Machine-learning estimates, not calculations

[ML-estimated r2SCAN+rVV10] MoN(10-10) (P63mc) with an AuSn(10-10) (P63/mmc) overlayer: work of separation = 1.57 J/m²
[ML-estimated r2SCAN+rVV10] Ca(001)/Zr-ended ZrB2(0001) (remark: this method has passed no lab check, and failed one on pairs that react): work of separation = 1.98 J/m²
[ML-estimated r2SCAN+rVV10] Au(001)/Sr-ended SrZrO3(010) (remark: this method failed a lab check: a work of adhesion's change between two substrates): work of separation = 0.91 J/m²
[ML-estimated r2SCAN+rVV10] Ni2B(101) (I4/mcm) with a NbN(10-10) (P-6m2) overlayer: work of separation = 2.49 J/m²
[ML-estimated r2SCAN+rVV10] PdSb2(100) (Pa-3) with a HoTe(100) (Fm-3m) overlayer: work of separation = 1.13 J/m²
[ML-estimated r2SCAN+rVV10] Fm-3m Au(111) on Pnma ScAlO3(100) (remark: this method failed a lab check: work of separation): work of separation = 0.86 J/m²
[ML-estimated r2SCAN+rVV10] P63/mmc PtSn(10-11) on P-3m1 La2O3(01-11) (remark: this method failed a lab check: work of separation): work of separation = 1.11 J/m²
[ML-estimated r2SCAN+rVV10] Ca4P2O(001) (I4/mmm) with a ThSe2(100) (Pnma) overlayer: work of separation = 0.47 J/m²
[ML-estimated r2SCAN+rVV10] NdPt2(110) (Fd-3m) with a MnIr(110) (P4/mmm) overlayer: work of separation = 3.59 J/m²
[ML-estimated r2SCAN+rVV10] Pm-3m SrHg(111) on Pnma LaInO3(110) (remark: this method failed a lab check: work of separation): work of separation = 1.61 J/m²
[ML-estimated r2SCAN+rVV10] W(110) on SrO(110) (rock salt structure) (remark: this method failed a lab check: a work of adhesion's change between two substrates): work of separation = 1.89 J/m²
[ML-estimated r2SCAN+rVV10] Al4CO4(110) (Cmc21) with a Ti3AlC2(0001) (P63/mmc) overlayer (remark: this method failed a lab check: work of separation): work of separation = 1.81 J/m²
[ML-estimated r2SCAN+rVV10] Pb(100) (Fm-3m) with a TiW(100) (Fd-3m) [bcc (100)] overlayer: work of separation = 2.25 J/m²
[ML-estimated r2SCAN+rVV10] Li(100) (Im-3m) with a ScB2(0001) (P6/mmm) overlayer: work of separation = 4.16 J/m²
[ML-estimated r2SCAN+rVV10] ZrSi(010) (Cmcm) with an YbIn(111) (Pm-3m) overlayer: work of separation = 1.99 J/m²
[ML-estimated r2SCAN+rVV10] FeAs2(001) (Pnnm) with a BiTi8O7(010) (Cmmm) overlayer (remark: this method failed a lab check: work of separation): work of separation = 2.11 J/m²